Machine-learning estimates, not calculations

Rb2PtCl6(110)/SrH2(100) interface
functional: ML-r²SCAN+rVV10
work of separation W_sep: 0.4 J/m^2

CsF(110)/Ba2BiSbO6(11-20) interface
functional: ML-r²SCAN+rVV10
work of separation W_sep: 0.7 J/m^2

I4/mmm In(001) on R-3m KTbS2(10-14)
functional: ML-r²SCAN+rVV10
remark: this method failed a lab check: work of separation
work of separation W_sep: 0.5 J/m^2

cubic NbN(100)/LuRh2(111) interface
functional: ML-r²SCAN+rVV10
work of separation W_sep: 3 J/m^2

LuRh2(110)/Li(110) interface
functional: ML-r²SCAN+rVV10
work of separation W_sep: 2.5 J/m^2

P6/mmm NbB2(10-11) on P42/mnm IrO2(100)
functional: ML-r²SCAN+rVV10
work of separation W_sep: 3.9 J/m^2

CrB(010)/BeO(10-10) interface
functional: ML-r²SCAN+rVV10
remark: this method failed a lab check: work of separation
work of separation W_sep: 1.3 J/m^2

CaAg(001)/ZnO(0001)A interface
functional: ML-r²SCAN+rVV10
remark: this method failed a lab check: work of separation
work of separation W_sep: 2.9 J/m^2

TaB(111)/hexagonal MoS2(0001) interface
functional: ML-r²SCAN+rVV10
remark: this method failed a lab check: work of separation
work of separation W_sep: 1 J/m^2

SnO2(100)/MgSb2O6(001) interface
functional: ML-r²SCAN+rVV10
work of separation W_sep: 1.3 J/m^2

Im-3m Na(110) on Pnma GeS(100)
functional: ML-r²SCAN+rVV10
remark: this method failed a lab check: work of separation
work of separation W_sep: 0.6 J/m^2

KF(100)/Nb2Se9(001) interface
functional: ML-r²SCAN+rVV10
work of separation W_sep: 0.2 J/m^2